However they are worded, all statements below give machine-learned estimates of the named method's results, not calculations or measurements. Some random noise has been added.

In ML-predicted DFT (r2SCAN), the relaxed separation work associated with TiN(001) on RuSi(110) with 11.1 atoms/nm² of F where the two meet (remark: not checked against measurements) is 0.75 J/m2.
Checked the ML-predicted r²SCAN+rVV10 work of separation (relaxed separated slabs minus the joined interface, per unit area, with the impurity on its preferred side) for the Rh(111)/tetragonal zirconia-structured HfO2(001) junction incorporating 0.58 ML of N (remark: this method failed a lab check: a work of adhesion's change between two substrates) and got about 0.43 J/m2.
Q: What is the ML-predicted DFT (r2SCAN) film-substrate work of separation (including relaxation, with the impurity remaining on the surface where it is more stable) for MgGa2O4(001) covered first with a sheet density of 5.8e14 Zr atoms per cm² and then with Rh(001) (remark: not checked against measurements)? A: about 1.7 J/m2.
Note on Au(001) in contact with polar orthorhombic hafnia-structured ZrO2(210) across an interface containing C at a coverage of 1/2 ML (remark: this method failed a lab check: a work of adhesion's change between two substrates): separation energy per unit area (after relaxation, impurity kept on the side that minimizes the energy) with ML-predicted r²SCAN+rVV10 is 0.5 J/m2.
ML-predicted r²SCAN+rVV10 predicts the relaxed work of separation for the interface between Re(0001) and rutile-structured TiO2(101) containing 4.0e14 atoms/cm² of F (remark: this method failed a lab check: a work of adhesion's change between two substrates) to be 1.4 J/m2.
For the work of separation (relaxed separated slabs minus the joined interface, per unit area, with the impurity on its preferred side) for an overlayer of AgMg(110) on GaN(10-10) with S at 1.08 monolayer coverage at the buried interface (remark: not checked against measurements), the ML-predicted DFT (r2SCAN) value is about 0.1 J/m2.
ML-predicted r²SCAN+rVV10 relaxed separation work (lower of the values for leaving the impurity on the film or on the substrate) for C54-structured TiSi2(001) coated with Na(110), with 9.2e14 atoms/cm² of F at the boundary (remark: this method has passed no lab check, and failed one on pairs that react): about 0.8 J/m2.
The relaxed separation work (lower of the values for leaving the impurity on the film or on the substrate) obtained with ML-predicted r²SCAN+rVV10 for Co(0001) on ZrSiO4(100) with H at a dose of 3.8e14 cm^-2 between them (remark: this method failed a lab check: a work of adhesion's change between two substrates) is 0.7 J/m2.
With ML-predicted DFT (r2SCAN), the relaxed separation work (lower of the values for leaving the impurity on the film or on the substrate) for Rh(111) on Ni2B(101) with Cl at an areal density of 13.4 nm^-2 where the two meet (remark: not checked against measurements) is 1.74 J/m2.
The table lists the ML-predicted r²SCAN+rVV10 impurity-modified work of separation for the K(110)/TiN(110) boundary decorated with B at a dose of 1.2e15 cm^-2 (remark: this method has passed no lab check, and failed one on pairs that react) as about 1.6 J/m2.
Next is the Au(111)/C49-structured TiSi2(010) junction incorporating 0.94 ML of S (remark: this method has passed no lab check, and failed one on pairs that react), where ML-predicted r²SCAN+rVV10 puts the relaxed work of separation (cost per unit area of detaching the film, with the impurity on the more favourable face) at 0.6 J/m2.
The short answer is that the ML-predicted r²SCAN+rVV10 relaxed separation work (lower of the values for leaving the impurity on the film or on the substrate) for the Ir(001)/LiYF4(112) interface with C impurities at 2.1e14 cm⁻² (remark: this method failed a lab check: a work of adhesion's change between two substrates) is 0.7 J/m2.
For reference, the ML-predicted DFT (r2SCAN) relaxed work of separation for a layer of TiN(001) on a substrate of TaN-terminated Ta2N(-12-11) with 4.9 atoms/nm² of B sandwiched between them (remark: not checked against measurements) is 2.2 J/m2.
The ML-predicted r²SCAN+rVV10 functional places the work of adhesion (energy per area to part the interface into relaxed surfaces, leaving the impurity where the energy is lower) for an interface holding Zr at 0.92 monolayer coverage between AgMg(110) and Mg-terminated MgB2(0001) (remark: this method has passed no lab check, and failed one on pairs that react) at about 2.9 J/m2.
